Machine-learning estimates, not calculations

[estimated r²SCAN+rVV10] tetragonal InGaSb2(001) [zincblende (100)] deposited on tetragonal PrOBr(001): work of separation (WoS) = 0.19 J m-2